Estimates for ideal, clean interfaces

| compound | method | remark | work of separation [J/m²] |
|---|---|---|---|
| film of hexagonal Sr(0001) on cubic Ni(111) | ML-r2SCAN+rVV10 | - | 2.5 |
| film of cubic Co$_{3}$O$_{4}$(111) on hexagonal K$_{3}$P(10-10) | ML-r2SCAN+rVV10 | - | 1.8 |
| ZrO$_{2}$(001) (tetragonal zirconia structure) covered by Zn(0001) | ML-r2SCAN+rVV10 | this method failed a lab check: a work of adhesion's change between two substrates | 0.5 |
| I4/mcm Mo2B(101) on Fm-3m Pd(111) | ML-r2SCAN+rVV10 | - | 4.7 |
| film of cubic Pd$_{16}$S$_{7}$(110) on tetragonal HgI$_{2}$(001) | ML-r2SCAN+rVV10 | this method failed a lab check: work of separation | 1.1 |
| film of rhombohedral RbLaO$_{2}$(10-14) on monoclinic TiS$_{3}$(001) | ML-r2SCAN+rVV10 | - | 0.5 |
| film of trigonal IrGe$_{4}$(0001) on cubic NdMg$_{2}$(111) | ML-r2SCAN+rVV10 | - | 3.1 |
| film of tetragonal TiSb$_{2}$(101) on tetragonal WSi$_{2}$(101) | ML-r2SCAN+rVV10 | - | 2 |
| film of hexagonal Hf$_{2}$S(0001) on cubic PbSe(111) | ML-r2SCAN+rVV10 | this method failed a lab check: work of separation | 3 |
| film of orthorhombic CaBr$_{2}$(010) on trigonal BaMg$_{2}$P$_{2}$(10-11) | ML-r2SCAN+rVV10 | - | 0.3 |
| film of cubic YbIn(110) on orthorhombic Ga(001) | ML-r2SCAN+rVV10 | - | 1.8 |
| PdCoO$_{2}$(01−12) (delafossite type) covered by Bi(0001) | ML-r2SCAN+rVV10 | this method has passed no lab check, and failed one on pairs that react | 0.8 |